Rough figures, taken from calculations and perturbed at random

Compound; Space group; Case; Method; Remark; Result
wurtzite gallium nitride; P6_3mc; vacancy-manganese pair (Vac_Ga–Mn_Ga); approximate HSE06; -; donor level (+1/0) above Ev 1.27 eV
ferroelectric orthorhombic hafnium oxide; -; vacancy-nitrogen pair (Vac_O–N_O); approximate HSE06; a level of N_O–v_O may be missing; transition level (-1/-3) above Ev 5.66 eV
monoclinic ZrO2; P21/c; C on O's site next to La on Zr's site; approximate HSE06; "the host may rearrange around C_O–La_Zr(+5); C_O–La_Zr(+5) may not be converged"; transition level (+5/+3) above Ev 2.93 eV
HfZrO4; Pc; Sr on Hf's site, an ordered alloy; approximate HSE06; -; transition level (0/-2) above Ev 1.88 eV
zirconium silicate (ZrSiO4); I4_1/amd; phosphorus-fluorine pair (P_Si–F_O); approximate HSE06; some electrons of F_O–P_Si(-4) may be the host's own; transition level (0/-4) above Ev 5.87 eV
quartz (silica); P3_221; nitrogen-gallium pair (N_O–Ga_Si); approximate HSE06; "the host may rearrange around Ga_Si–N_O(+3); Ga_Si–N_O(+3) may not be converged"; transition level (+3/+1) above Ev 1.27 eV
C-type scandium oxide; -; magnesium-magnesium pair (Mg_Sc–Mg_Sc); approximate HSE06; the host may rearrange around Mg_Sc–Mg_Sc(+1); donor level (+1/0) above Ev 0.56 eV
alpha-alumina; -; calcium-calcium pair (Ca_Al–Ca_Al); approximate HSE06; "the host may rearrange around Ca_Al–Ca_Al(+2); the host may rearrange around Ca_Al–Ca_Al(+1)"; double donor level (+2/+1) above Ev -0.03 eV
cubic diamond (carbon); -; vacancy-tin pair (Vac_C–Sn_C); approximate HSE06; -; donor level (+1/0) above Ev 0.78 eV
beta-gallium oxide; -; zinc-tin pair (Zn_Ga–Sn_Ga); approximate HSE06; -; donor level (+1/0) above Ev 0.43 eV
silicon-I; -; indium-indium pair (In_Si–In_Si); approximate HSE06; -; acceptor level (0/-1) above Ev 0.65 eV
4H-silicon carbide; -; nitrogen-arsenic pair (N_C–As_Si); approximate HSE06; -; double donor level (+2/+1) above Ev 2.07 eV